- Ga₄Pd [P1̄]: ML-r²SCAN (remark: probably metallic, and in good metals electrons carry most of the heat) theoretical minimum κL 0.639 W/mK
- NiS₄Co₅ [P3m1]: ML-r²SCAN (remark: probably metallic, and in good metals electrons carry most of the heat) theoretical minimum κL 1.09 W/mK
- Sr₂CaMg₁₅As₁₂ [P3̄m1]: ML-r²SCAN theoretical minimum κL 0.783 W/mK
- Ca2RhSi2 [C2/m]: ML-r²SCAN (remark: probably metallic, and in good metals electrons carry most of the heat) theoretical minimum κL 0.96 W/mK